formula & symmetry & system & functional & remark & result \\
\hline
PdSb on CdS(0001) & - & - & ML-r²SCAN with HSE06 band edges & this method failed a lab check & electron barrier 0.43 eV \\
BaCa2SbAs & P4mm & - & ML-hybrid DFT (HSE06) & - & estimated band gap 2.02 eV \\
Mg2PtGa3 & C2/c & - & ML-DFT (r2SCAN) & - & plasma frequency 4.50 eV \\
monolayer GaS on Ti(0001) & - & - & ML-r²SCAN+rVV10 with HSE06 band edges & this method failed a lab check & electron barrier 1.72 eV \\
AgBi2O2(AsO4) & P21 & - & ML-r²SCAN+rVV10 & - & bulk modulus 52 GPa \\
glassy Si0.69Al0.16La0.09P0.06O1.91 & - & - & ML-r²SCAN+rVV10 & a learned potential made the glass & formation energy -3.04 eV/atom \\
K2AgLaSe4 & Fddd & - & ML-r²SCAN+rVV10 & - & hole mass 1.38 m_e \\
high-temperature barium germanate & - & lanthanum-on-barium substitution, under the most favorable growth conditions for the defect & ML-r²SCAN with HSE06 band edges & further charges may be stable & formation energy with Fermi level in mid gap -0.53 eV \\
PuNi2Cl8 & P-31c & - & ML-r²SCAN+U+rVV10 & - & hole mass 5.9 m_e \\
Hf4Zr8Sc6Ti2N17 & C2/m & - & ML-hybrid DFT (HSE06) & - & estimated band gap 0.00 eV \\
Ba2Sb2Se3 & R-3m & - & ML-r²SCAN+rVV10 & - & formation energy -1.34 eV/atom \\
VNi2Ga on GaN(000-1) & - & - & ML-r²SCAN with HSE06 band edges & this method failed a lab check & electron barrier 1.02 eV \\
GaN channel with an amorphous P0.7Y0.3O1.5 dielectric & - & - & ML-r²SCAN with hybrid band edges & a learned potential made the glass; this method failed a lab check & electron barrier 3.94 eV \\
film of CrHf on amorphous Al2O3 & - & - & ML-DFT (r2SCAN) & a learned potential made the glass; this method failed a lab check & effective work function 3.62 eV \\
S3N4 & Pna21 & - & ML-DFT (r2SCAN) & - & static dielectric constant 5.36 \\
W3Ni3In2N2 & R-3m & - & ML-DFT (r2SCAN) & - & estimated band gap 0.00 eV \\